Machine-learning estimates, not calculations

| Crystal | Symmetry | System | Theory | Migration barrier [eV] |
|---|---|---|---|---|
| 4H-SiC | - | Bi_C + V_C complex carrying total charge 0 | estimated r2SCAN | 5.43 |
| GeO2 | P3121 | H_i, q = -1, α-quartz | ML-estimated HSE06 | 0.71 |